Surrogate-model predictions

{"compound": "P63/mmc Ru(0001) on Cmcm Al2TiO5(010)", "method": "ML-predicted r2SCAN+rVV10", "remark": "this method failed a lab check: work of separation", "interface separation energy [J/m2]": 1.3}
{"compound": "IrSi(101)/Ti4O5(100)", "method": "ML-predicted r2SCAN+rVV10", "interface separation energy [J/m2]": 2.98}